| Formula | Symmetry | Theory | Result |
|---|---|---|---|
| film of GaS(0001) on AlPO4(0001) | - | ML-r²SCAN+rVV10 | shortest nearest-neighbour distance across the interface 2.54 Å |
| MnTcRh4Ga2 | P4/mmm | ML-DFT-r2SCAN | C_abs/V of a small sphere in water (700–1350 nm) 3.43 μm²/μm³ |